Surrogate-model predictions

{"formula": "Al2O3", "sg": "C2/m", "case": "interstitial Ba diffusion, θ-phase, charge +2", "xc": "ML-estimated r2SCAN", "hopping barrier for long-range diffusion [eV]": 1.42}
{"formula": "alpha-GaN", "case": "nearest-neighbour pair of the Li interstitial and the La-on-Ga substitution", "xc": "ML-predicted HSE06", "binding energy of the complex formed via La_Ga(0) + Li_i(+1) → La_Ga–Li_i(+1) [eV]": 0.19}
{"formula": "4H-SiC", "sg": "P63mc", "case": "interstitial Cl as a nearest neighbour of the P_C substitutional defect", "xc": "ML-predicted HSE06", "pair binding energy (P_C(+1) + Cl_i(-1) → P_C–Cl_i(0)) [eV]": 0.56}
{"formula": "polar orthorhombic HfO2", "case": "nearest-neighbour pair of the Mn_i defect and one Ta atom in place of a host Hf atom", "xc": "estimated HSE06", "complex binding energy with E_F at the conduction band's bottom [eV]": -0.3}